# A fitted model's guesses for materials that may not exist

| Formula | Space group | Functional | Formation energy [eV/atom] |
|---|---|---|---|
| Co₃Ni₄Cu | P6̄m2 | ML-r²SCAN | 0.04 |